# ML estimates for known or invented materials (not calculations)

Ba7Ca3B2O13 (Ama2, #40) by ML-HSE06 hybrid DFT -> predicted band gap 4.20 eV
GaSrCl5 (C2/c, #15) by ML-HSE06 hybrid DFT -> predicted band gap 5.35 eV
K4TlLa3O8 (R-3m, #166) by ML-HSE06 hybrid DFT -> predicted band gap 2.73 eV
Y4GeS3 (I4/mmm) by ML-HSE06 hybrid DFT -> predicted band gap 0.00 eV
NaTlSr2Cl6 (R3, #146) by ML-HSE06 hybrid DFT -> predicted band gap 5.46 eV
Ra6Na6Sb4AsP (Ibam, #72) by ML-HSE06 hybrid DFT -> predicted band gap 1.32 eV
CaMgPd2 (P4/mmm, #123) by ML-HSE06 hybrid DFT -> predicted band gap 0.00 eV
K3LuSb2 (I-42d, #122) by ML-HSEsol -> predicted band gap 1.92 eV
In2YCuS5 (Pnma, #62) by ML-HSE06 hybrid DFT -> predicted band gap 1.64 eV
YSn3Se6 (P21/m) by ML-HSE06 hybrid DFT -> predicted band gap 0.00 eV
Rb4Li2LuScN4 (P212121) by ML-HSE06 hybrid DFT -> predicted band gap 2.38 eV
TlNpF5 (Immm, #71) by ML-HSE06 hybrid DFT -> predicted band gap 4.05 eV